At the ML-r2SCAN meta-GGA level, a solid solution of tantalum in aluminum at a temperature of 650 K shows a free energy of solute segregation to grain boundaries of -0.3 eV.
According to ML-r2SCAN meta-GGA, orthorhombic scandium zirconium tantalum nitride (Sc2ZrTaN5) [Cmcm, #63] has an effective mass of electrons of 0.4 m₀.
At the ML-r2SCAN meta-GGA level, hexagonal Sc2Mg3Sn3 intermetallic [P6_3/mcm, #193] shows a Drude plasma energy ħΩ_p of 2.4 eV.
According to ML-r2SCAN meta-GGA, the (101) surface of SiO2 [P21/c] has an ionisation energy of 7.9 eV.